Q: What does ML-r2SCAN+rVV10 with HSE06 band edges give for a F-43m ZnSe(110)/I4/mmm Ba<sub>2</sub>ZrO<sub>4</sub>(001) junction?
A: The valence band offset ΔE<sub>v</sub> (positive if lower in Ba<sub>2</sub>ZrO<sub>4</sub>) is 1.0 eV.

Task: estimate the ML-r2SCAN+rVV10 with HSE06 band edges result for a Pm-3m SrZrO<sub>3</sub>(100)/P4<sub>2</sub>/ncm AuI(001) junction.
Answer: valence band offset ΔE<sub>v</sub> (positive if lower in AuI) -0.7 eV

Task: estimate the ML-r2SCAN+rVV10 with HSE06 band edges result for an I4mm BaSrTi<sub>2</sub>O<sub>6</sub>(100) [perovskite (110)]/P-4m2 InGaAs<sub>2</sub>(100) [zincblende (110)] junction.
Answer: valence band offset ΔE<sub>v</sub> (positive if lower in InGaAs<sub>2</sub>) -3.3 eV

Q: What does ML-r2SCAN+rVV10 with HSE06 band edges give for I41/amd TiO2(112) on F-43m CdSe(100)?
A: The valence band offset ΔE<sub>v</sub> (positive if lower in CdSe) is -2.7 eV.

Q: What does ML-r2SCAN+rVV10 with HSE06 band edges give for a Fm-3m LaN(100)/I-42d CuInTe<sub>2</sub>(001) junction, fit 2?
A: The valence band offset ΔE<sub>v</sub> (positive if lower in CuInTe<sub>2</sub>) is -0.3 eV.

Q: What does ML-r2SCAN+rVV10 with HSE06 band edges give for a Fm-3m KCl(100)/P6<sub>3</sub>mc CuI(10-10) junction?
A: The valence band offset ΔE<sub>v</sub> (positive if lower in CuI) is -2.8 eV.

Task: estimate the ML-r2SCAN+rVV10 with HSE06 band edges result for Pmc21 ScAlN2(100) [wurtzite (11-20)] on I41/amd YVO4(100).
Answer: valence band offset ΔE<sub>v</sub> (positive if lower in YVO<sub>4</sub>) 2.6 eV

Q: What does ML-r2SCAN+rVV10 with HSE06 band edges give for a P4/nmm NdSF(001)/F-43m AlP(110) junction (remark: 4f levels left out)?
A: The valence band offset ΔE<sub>v</sub> (positive if lower in AlP) is -1.2 eV.

Task: estimate the ML-r2SCAN+rVV10 with HSE06 band edges result for a P3<sub>1</sub>21 AlAsO<sub>4</sub>(10-12)/P4<sub>2</sub>/mnm SnO<sub>2</sub>(100) junction.
Answer: valence band offset ΔE<sub>v</sub> (positive if lower in SnO<sub>2</sub>) -0.5 eV

Q: What does ML-r2SCAN+rVV10 with HSE06 band edges give for a P-6m2 GaSe(0001)/R-3c Ga<sub>2</sub>O<sub>3</sub>(10-11) junction?
A: The valence band offset ΔE<sub>v</sub> (positive if lower in Ga<sub>2</sub>O<sub>3</sub>) is 3.2 eV.

Task: estimate the ML-r2SCAN+rVV10 with HSE06 band edges result for Fm-3m AgBr(111) on Fd-3m Ge(111), fit 2.
Answer: valence band offset ΔE<sub>v</sub> (positive if lower in Ge) -1.2 eV

Q: What does ML-r2SCAN+rVV10 with HSE06 band edges give for a F-43m AlSb(110)/I23 Bi<sub>12</sub>SiO<sub>20</sub>(110) junction?
A: The valence band offset ΔE<sub>v</sub> (positive if lower in Bi<sub>12</sub>SiO<sub>20</sub>) is 2.0 eV.

Task: estimate the ML-r2SCAN+rVV10 with HSE06 band edges result for Pnma LaGaO3(100) on I-43m Li3NbO4(110).
Answer: valence band offset ΔE<sub>v</sub> (positive if lower in Li<sub>3</sub>NbO<sub>4</sub>) 0.1 eV

Q: What does ML-r2SCAN+rVV10 with HSE06 band edges give for a P2/c ZnWO<sub>4</sub>(110)/C2/m Ca<sub>3</sub>V<sub>2</sub>O<sub>8</sub>(100) junction?
A: The valence band offset ΔE<sub>v</sub> (positive if lower in Ca<sub>3</sub>V<sub>2</sub>O<sub>8</sub>) is -0.3 eV.

Task: estimate the ML-r2SCAN+rVV10 with HSE06 band edges result for a F-43m BeTe(110)/P2<sub>1</sub>/m HfS<sub>3</sub>(001) junction.
Answer: valence band offset ΔE<sub>v</sub> (positive if lower in HfS<sub>3</sub>) 1.1 eV

Task: estimate the ML-r2SCAN+rVV10 with HSE06 band edges result for a R-3m RbYS<sub>2</sub>(10-14)/F-43m GaAs(110) junction.
Answer: valence band offset ΔE<sub>v</sub> (positive if lower in GaAs) -1.3 eV